At the ML-r²SCAN level, NdPoF in P4/nmm shows a clamped-ion dielectric permittivity ε(∞) of 9. At the ML-r²SCAN level, ScRh2PtSi in P4/mmm shows a free-carrier plasma frequency of 3.8 eV. At the ML-r²SCAN level, LiLaNi in Pnma shows a free-carrier plasma frequency of 2.6 eV. At the ML-r2SCAN+rVV10 with HSE06 band edges level, Pd (110) [Fm-3m]/ZnF2 (100) [P42/mnm] (remark: this method failed a lab check) shows an E_c − E_F at the interface of 1.9 eV.